ML estimates for real and hypothetical materials

ML-r2SCAN+rVV10 gives Zn (0001) [P63/mmc] on a Ca3BiN (110) [Pm-3m] substrate (remark: this method failed a lab check) an interfacial work of separation of 0.89 J/m2. ML-r2SCAN with HSE06 band edges gives an O vacancy defect (v_O) in Bi2Al4O9 [Pbam] (remark: further charges may be stable) a transition level ε(+/0) measured from the VBM of 2.65 eV. ML-r2SCAN+rVV10 predicts that Al0.69Si0.24Hf0.07O1.66 glass (remark: a learned potential made the glass) has a Young's modulus E of 130 GPa. ML-r2SCAN+rVV10 gives P4/mbm V3B2(100) on Pm-3m BaZrO3(100) (remark: this method failed a lab check) an interfacial work of separation of 2.79 J/m2. ML-r2SCAN, quasi-harmonic to first order gives Zr3AlCN [P-3m1] a mean linear thermal expansion coefficient at 300 K from r2SCAN of 7.0 10⁻⁶/K. ML-r²SCAN predicts that RhNb6P [P21/m] has a bulk modulus K of 199 GPa. ML-r2SCAN+rVV10 gives BaLaCuGa [R3m] an E_form of -0.28 eV per atom. ML-r²SCAN gives the (116) face of SrFe8Hg3Zn4S16 [I-4m2] a surface energy σ of 0.55 J/m2.